Predictions of a model fitted to DFT for known or invented materials (not calculations):

[ML-r2SCAN+rVV10] rock-salt thulium antimonide: plasma frequency = 2.4 eV